Estimated by a model fitted to DFT

I4/mmm Sr3Ti2O7(001) on Pnma BiCuS2(001) by surrogate r2SCAN+rVV10 → separation work 0.51 J m⁻²
Pm-3m HoHg(110) on I4/mmm TiAl3(112) by surrogate r2SCAN+rVV10 → separation work 2.36 J m⁻²